Rough figures, taken from calculations and perturbed at random

crystal  case  functional  ε(0/-1) referenced to the valence band edge [eV]
β-Ga2O3  Al on Ga's site next to Fe on Ga's site  approximate HSE06  4.15